1. ML SnO supported on graphite: ML-r2SCAN+rVV10 unrelaxed work of separation W_sep 0.22 J/m²
2. ML α-In2Se3 (tetrahedral In down) supported on Mg(0001): ML-r2SCAN+rVV10 unrelaxed work of separation W_sep 1.00 J/m²